Rough figures, taken from calculations and perturbed at random

* wurtzite GaN, Cd_Ga-In_Ga pair: approximate HSE06 energy lowering upon pairing, Cd_Ga(-1) + In_Ga(0) → Cd_Ga–In_Ga(-1) 0.33 eV
* silicon, boron at a silicon site next to substitutional platinum on the silicon sublattice: approximate HSE06 energy released by the reaction B_Si(-1) + Pt_Si(+1) → B_Si–Pt_Si(0) 0.58 eV
* m-ZrO2, Ta on the Zr sublattice with the Hf_Zr substitutional defect as its nearest neighbour: approximate HSE06 defect-pair binding energy for Hf_Zr(0) + Ta_Zr(0) → Hf_Zr–Ta_Zr(0) 0.04 eV
* polar orthorhombic HfO2, substitutional Si on the Hf site and Sr on the Hf sublattice side by side: approximate HSE06 (remark: some electrons of Si_Hf–Sr_Hf(-4) may be the host's own) charge-conserving binding energy for Si_Hf(-2) + Sr_Hf(-2) → Si_Hf–Sr_Hf(-4) -0.13 eV
* 4H-SiC, Ge_Si-S_C complex: approximate HSE06 neutral complex dissociation energy 0.09 eV
* wurtzite AlN [P63mc], nearest-neighbor pair of a N_i interstitial and oxygen replacing a nitrogen atom: approximate HSE06 (remark: O_N–N_i(+3) is lower with its parts further apart; the host may rearrange around O_N–N_i(+3)) binding energy (positive if they attract) (O_N(+1) + N_i(+2) → O_N–N_i(+3)) -1.21 eV
* theta-Al2O3, nearest-neighbor pair of gallium in place of one aluminum atom and fluorine on the oxygen site: approximate HSE06 binding energy of the neutral pair 1.4 eV